A fitted model's guesses for materials that may not exist (not simulated directly):

We ran ML-DD-RSH-CAM on F vacancy in PNF2 (space group Cmc21) (remark: further charges may be stable) and found that its (0/−) thermodynamic transition level above the valence band edge is 5.97 eV.
We ran ML-HSE06 on a N dopant on a S site (NS) in niobium sulfide (NbS$_4$) (space group C2/c) (remark: further charges may be stable) and found that its (0/−) thermodynamic transition level above the valence band edge is 0.87 eV.
We ran ML-r2SCAN with HSE06 band edges on Cd on Y's site in Ba3Y2O6 (space group I4/mmm) (remark: further charges may be stable) and found that its (0/−) thermodynamic transition level above the valence band edge is 0.88 eV.
When a Sb dopant on a S site (SbS) in bismuth indium iridium sulfide (BiInIr$_2$S$_6$) (space group P2$_1$/m) is calculated with ML-r2SCAN with HSE06 band edges (remark: further charges may be stable), the (0/−) thermodynamic transition level above the valence band edge is 0.13 eV.
We ran ML-r2SCAN with HSE06 band edges on Rb on Ba's site in Ba7Zr(BO3)6 (space group R-3) (remark: further charges may be stable) and found that its (0/−) thermodynamic transition level above the valence band edge is 1.45 eV.
When B on P's site in Na2LaO(PO4) (space group Pna21) is calculated with ML-r2SCAN+rVV10 with HSE06 band edges (remark: further charges may be stable), the (0/−) thermodynamic transition level above the valence band edge is 1.60 eV.
When Ga on Ge's site in GeO (space group Pca21) is calculated with ML-HSE06 (remark: further charges may be stable), the (0/−) thermodynamic transition level above the valence band edge is 0.90 eV.
When Pd on In's site in CdIn2GeAs4 (space group I-42m) is calculated with ML-HSE06 (remark: further charges may be stable), the (0/−) thermodynamic transition level above the valence band edge is 0.29 eV.